Values estimated by a neural network for materials that may not exist.

At the ML-r2SCAN meta-GGA level, Bi2SiTe4 (space group R-3m) shows a direction-averaged phonon thermal conductivity of the isotopically pure crystal at room temperature from the Boltzmann transport equation with r2SCAN of 1.05 W/mK.
At the ML-r2SCAN meta-GGA level, Sr₂Y₈AlCoS₁₇ (space group P-3) (at T = 300 K) shows an isotope-pure lattice thermal conductivity (LTC) of 1.15 W/mK.
According to ML-r2SCAN meta-GGA, K₂Na(O₂)₄ (space group P2/c) (temperature: 300) has a direction-averaged phonon thermal conductivity of the isotopically pure crystal at room temperature from the Boltzmann transport equation with r2SCAN of 0.93 W/mK.
At the ML-r2SCAN meta-GGA level, CaMoO₄ (space group I4₁/a) shows a direction-averaged phonon thermal conductivity of the isotopically pure crystal at room temperature from the Boltzmann transport equation with r2SCAN of 3.5 W/mK.
At the ML-r2SCAN+rVV10 level, Li₃Ca₂PaS₆ (space group C2/m) (temperature: 300) shows a direction-averaged phonon thermal conductivity of the isotopically pure crystal at room temperature from the Boltzmann transport equation with r2SCAN of 2.12 W/mK.
At the ML-r2SCAN meta-GGA level, NiTiF₆ (space group P-1) (at T = 300 K) shows an isotope-pure lattice thermal conductivity (LTC) of 4.6 W/mK.
According to ML-r2SCAN+U, MgMnO(AsO₄) (space group P3) (at T = 300 K) has an isotope-pure lattice thermal conductivity (LTC) of 4.3 W/mK.
At the ML-r2SCAN meta-GGA level, Ca₂TiSe₂S₂ (space group Pca2₁) shows a direction-averaged phonon thermal conductivity of the isotopically pure crystal at room temperature from the Boltzmann transport equation with r2SCAN of 1.23 W/mK.
According to ML-r2SCAN+rVV10, Y₂Hf₂ZrAg₆S₁₂ (space group Aea2) (at T = 300 K) has an isotope-pure lattice thermal conductivity (LTC) of 0.57 W/mK.
According to ML-r2SCAN+rVV10, SrCd₂Sb₂ (space group P-3m1) (temperature: 300) has a direction-averaged phonon thermal conductivity of the isotopically pure crystal at room temperature from the Boltzmann transport equation with r2SCAN of 2.48 W/mK.
According to ML-r2SCAN meta-GGA, Ra₂AlH₇ (space group C2/c) (at T = 300 K) has an isotope-pure lattice thermal conductivity (LTC) of 3.16 W/mK.
At the ML-r2SCAN meta-GGA level, Sr₂MgSnO₅ (space group Cmc2₁) (at T = 300 K) shows an isotope-pure lattice thermal conductivity (LTC) of 3.9 W/mK.